Fr₂MoCl₆ (Fm3̄m, #225) by ML-hybrid DFT (HSE06) → estimated band gap 1.5 eV
ordered Sn₀.₇₅Si₀.₂₅O₂ (I4̄2m, #121) by ML-DFT (r2SCAN) → lattice contribution to the thermal conductivity at 300 K (directional average, single isotope per element, r2SCAN + BTE) 9 W m-1 K-1